Estimates, from a fitted model

For each compound: ML-estimated Debye temperature [K]; ML-estimated average volume per atom [Å³]; ML-estimated formation enthalpy [eV/atom]
Li0.2Ag1.8ZnSnS4, 235, 23, -0.53
Co1.25Ge0.98Sn0.02, 399, 12.8, -0.20
Ce3MoPN4, 373, 15.4, -1.5
Ge2P2Sm, 337, 20, -0.71
Pr3Sb12Ru4, 253, 24, -0.58
Ca2CuTe0.5W0.5O6 (space group I4/m), 452, 11.8, -2.3
IrBr4Cl, 116, 30, -0.37
Hf0.92Tb0.08Re2, 272, 17.1, -0.36
Ge4C, 439, 17.8, 0.16
CeAl8Cu4, 437, 15.7, -0.32
Y10GaGe16, 323, 21, -0.76
Al1.2Fe0.8, 580, 13.1, -0.30
CeIrAs3, 282, 19.8, -0.9
BeTe2, 255, 24, -0.31
TbGa5Pt, 298, 18.3, -0.61
Ir0.9Pt0.1Te2, 202, 24, -0.31